Surrogate-model predictions

Task: estimate the ML-r2SCAN+rVV10 result for hexagonal ScB2(0001) with an orthorhombic Pd2B(010) overlayer.
Answer: ideal work of separation (W_sep) 3.54 J/m2

Q: What does ML-r2SCAN+rVV10 give for Fm-3m LaH2(111) on P6/mmm NbAu2(10-10)?
A: The ideal work of separation (W_sep) is 2.33 J/m2.

Q: What does ML-r2SCAN+rVV10 give for bcc Cs(110) with a cubic Laves phase LuIr2(110) overlayer?
A: The ideal work of separation (W_sep) is 1.17 J/m2.

Q: What does ML-r2SCAN+rVV10 give for orthorhombic CrSBr(001) with a cubic NiMnSb(111) overlayer (remark: this method failed a lab check: work of separation)?
A: The ideal work of separation (W_sep) is 0.61 J/m2.

Q: What does ML-r2SCAN+rVV10 give for monoclinic V2O5(001) with a cubic LiCl(100) overlayer?
A: The ideal work of separation (W_sep) is 0.23 J/m2.

Q: What does ML-r2SCAN+rVV10 give for cubic Laves phase LuIr2(110) with a hexagonal BaAg5(11-21) overlayer?
A: The ideal work of separation (W_sep) is 2.59 J/m2.

Q: What does ML-r2SCAN+rVV10 give for Sb(0001) on Nb2C(0001) (anti-CdI2 structure) (remark: this method has passed no lab check, and failed one on pairs that react)?
A: The separation work is 2.16 J/m2.

Task: estimate the ML-r2SCAN+rVV10 result for orthorhombic FeSe2(101) with a rhombohedral LaCuO2(01-12) overlayer.
Answer: ideal work of separation (W_sep) 0.58 J/m2